Estimated by a model fitted to DFT

Crystal & Symmetry & Case & Functional & Result \\
\hline
beta-Ga2O3 & C2/m & Zn on Ga's site next to interstitial Ni & estimated DFT-HSE06 & complex binding energy (Zn_{Ga}¹⁻ + Niᵢ¹⁺ → (Zn_{Ga}-Niᵢ)⁰, energy released on pairing) 0.75 eV \\
corundum (Al₂O₃) & - & F_{O}–Ta_{Al} complex & ML-predicted DFT-HSE06 & complex binding energy (F_{O}¹⁺ + Ta_{Al}²⁻ → (F_{O}-Ta_{Al})¹⁻, energy released on pairing) 2.04 eV \\
monoclinic HfO₂ & P2₁/c & N_{O}–Sc_{Hf} complex & surrogate DFT-HSE06 & complex binding energy (N_{O}⁴⁺ + Sc_{Hf}⁰ → (N_{O}-Sc_{Hf})⁴⁺, energy released on pairing) 1.66 eV \\
wurtzite GaN & P6₃mc & V_{Ga}–Beᵢ complex & estimated DFT-HSE06 & complex binding energy (neutral pair from neutral constituents, energy released on pairing) 7.86 eV \\